Every entry in this file is a machine-learned estimate of what the listed functional would return, not a calculated or measured result. Some random noise has been added.

Next is an interface between Zr3Si2 and Ge(111) containing the P-on-Ge substitution (remark: an idealized interface), where surrogate DFT-r2SCAN puts the minimum segregation energy (interface minus semiconductor interior, at the most favourable site) at -2.41 eV.
For interstitial Au complexed with interstitial Ta in diamond cubic elemental silicon, the Eb (neutral pair from neutral constituents, > 0 is attractive) expected from surrogate DFT-HSE06 is 0.81 eV.
Evaluating the separation energy per unit area (after relaxation, impurity kept on the side that minimizes the energy) for a layer of TiAl(101) on a substrate of Ta2C(01-12) with S at a coverage of 1/4 ML sandwiched between them (remark: this method has passed no lab check, and failed one on pairs that react) with surrogate r²SCAN+rVV10 gives 2.63 J/m2.
Note that the surrogate DFT-r2SCAN segregation energy per atom (most stable interface position minus a position inside the semiconductor) for one C atom in an interstitial position at the junction of Ni3Ge and Ge(111) (remark: an idealized interface) is -3.23 eV.
Here the relaxed interfacial work of separation for B-terminated TiB2(0001) coated with Au(111), with B impurities at 1.8e14 cm⁻² at the boundary (remark: this method has passed no lab check, and failed one on pairs that react) is given by surrogate r²SCAN+rVV10 as 2.3 J/m2.
For the work of separation of the CuPd(110)/WO2(100) interface with a sheet density of 2.7e14 Cl atoms per cm² (remark: not checked against measurements), surrogate DFT-r2SCAN yields 0.3 J/m2.
Question: For CuSe2 (relaxed from COD 4105298) on Si(001) with the Au_i defect at the interface (remark: an idealized interface), what is the interface segregation energy (lowest-energy interface site minus semiconductor bulk site) in surrogate DFT-r2SCAN? Answer: -2.34 eV.
The surrogate DFT-r2SCAN value of the segregation energy per dopant atom for interstitial Al at the Yb3Ge5/SiGe(001) interface (remark: an idealized interface) is -3.54 eV.
Note on an adsorbed Cu atom immediately neighbouring a single Co adatom in single-layer MoS2 (remark: all defects neutral): pair binding energy with surrogate DFT-HSE06 is 1.2 eV.
For the interfacial segregation energy for one F atom in an interstitial position at an interface site in the Zr2Si/SiGe(110) stack (remark: an idealized interface), the surrogate DFT-r2SCAN value is -1.7 eV.
In the case of the Feᵢ-Feᵢ associate in silicon, the binding energy (positive if they attract) (between neutral defects) from surrogate DFT-HSE06 is 1.2 eV.
Surrogate DFT-HSE06 predicts the total binding energy for a vacancy decorated with two Al and two Bi on adjacent substitutional sites in diamond-cubic Ge (Fd-3m) (remark: all defects neutral) to be about 4.0 eV.
The surrogate DFT-HSE06 result for the E_bind for neutral pair from neutral constituents (> 0 is attractive) of the (Nb_Si–Sn_Si) defect complex in zinc-blende Si0.5Ge0.5 (F-43m, atomically ordered alloy) is about 0.4 eV.
For a vacancy of O next to Ge on Si's site in HfSiO4 (I41/amd), surrogate DFT-HSE06 gives the E_bind for neutral defects (isolated defects minus complex) as 2.0 eV.
